Rough figures, taken from calculations and perturbed at random

- 4H-silicon carbide (space group P6₃mc), P at the Si position paired with As at the Si position (PSi–AsSi): approximate HSE06 binding energy (positive if they attract) (As_Si(+1) + P_Si(+1) + 2 e⁻ → As_Si–P_Si(0)) 0.54 eV